Machine-learning estimates, not calculations

Q: What does estimated HSE06 give for the Co interstitial immediately neighbouring C at a site normally held by O in α-Al2O3 (remark: shallow levels aren't counted)?
A: The thermodynamic charge transition level (+6/+5) from the valence band is 0.65 eV.

Q: What does ML-estimated HSE06 give for the Nb_Hf-Ti_Hf pair in baddeleyite-type HfO2 (remark: shallow levels aren't counted)?
A: The +2/+1 ionization level above the VBM is 0.13 eV.

Task: estimate the surrogate HSE06 result for C on the Ga sublattice adjacent to Mn at an interstitial site in wurtzite GaN.
Answer: neutral complex dissociation energy 2.05 eV

Q: What does ML-r2SCAN give for arsenic migration by the interstitial mechanism in SiC [F-43m] (3C, charge 0)?
A: The migration enthalpy is 1.75 eV.